Neural-network predictions for known or invented materials (not calculations)

an ML model of the study of a defect (r2SCAN+rVV10, against HSE06's band edges) gives Hᵢ in CdSb₂ (space group I4₁22, tetragonal) (remark: further charges may be stable) a formation energy of the defect with the Fermi level at mid-gap, under growth conditions that favour it of 1.1 eV.